Estimates for ideal, clean interfaces

At the ML-r2SCAN+rVV10 level, the hexagonal Ni3N(11-21)/bcc Mo(100) interface shows an interfacial work of separation of 4.63 J m⁻².

According to ML-r2SCAN+rVV10, the fcc Au(111)/cubic ZnFe2O4(110) interface (remark: this method failed a lab check: work of separation) has an interfacial work of separation of 1.06 J m⁻².

At the ML-r2SCAN+rVV10 level, the tetragonal VNi3(001)/hexagonal MgTe(11-20) interface (remark: this method failed a lab check: work of separation) shows an interfacial work of separation of 1.53 J m⁻².

According to ML-r2SCAN+rVV10, the tetragonal BaTiO3(110)/cubic La2O3(110) interface has an interfacial work of separation of 1.72 J m⁻².

At the ML-r2SCAN+rVV10 level, Imm2 Cu2SnTe3(010) on P4/nmm BaZrN2(001) (remark: this method failed a lab check: work of separation) shows an interfacial work of separation of 0.76 J m⁻².

According to ML-r2SCAN+rVV10, the orthorhombic Ru5Si3(100)/Heusler Co2FeSi(100) interface has an interfacial work of separation of 4.94 J m⁻².

At the ML-r2SCAN+rVV10 level, the FeB-type ZrGe(110)/rhombohedral MoB2(10-14) interface shows an interfacial work of separation of 2.7 J m⁻².

At the ML-r2SCAN+rVV10 level, the WSi-terminated W5Si3-type W5Si3(110)/Pb(111) interface (remark: this method has passed no lab check, and failed one on pairs that react) shows an interfacial work of separation of 2.12 J m⁻².

At the ML-r2SCAN+rVV10 level, R-3m PdCoO2(0001) on I4/mmm TiGa3(101) shows an interfacial work of separation of 4.56 J m⁻².

At the ML-r2SCAN+rVV10 level, Fm-3m PaN(100) on I4/mmm Ca4Sb2O(001) (remark: this method failed a lab check: work of separation) shows an interfacial work of separation of 0.89 J m⁻².

According to ML-r2SCAN+rVV10, the tetragonal Bi2O2Se(112)/cubic AgBr(111) interface has an interfacial work of separation of 0.71 J m⁻².

At the ML-r2SCAN+rVV10 level, Fd-3m Ge(111) on P42/mbc PdSe(100) shows an interfacial work of separation of 1.72 J m⁻².

According to ML-r2SCAN+rVV10, the fcc Al(110)/bcc Li(110) interface has an interfacial work of separation of 1.64 J m⁻².

At the ML-r2SCAN+rVV10 level, the bcc Na(100)/cubic YZn(111) interface shows an interfacial work of separation of 1.11 J m⁻².

At the ML-r2SCAN+rVV10 level, the monoclinic Co2Al9(101)/chalcopyrite MgGeAs2(100) interface (remark: this method failed a lab check: work of separation) shows an interfacial work of separation of 2.08 J m⁻².

According to ML-r2SCAN+rVV10, the cubic TiIr3(100)/monoclinic La2Si2O7(011) interface (remark: this method failed a lab check: work of separation) has an interfacial work of separation of 1.41 J m⁻².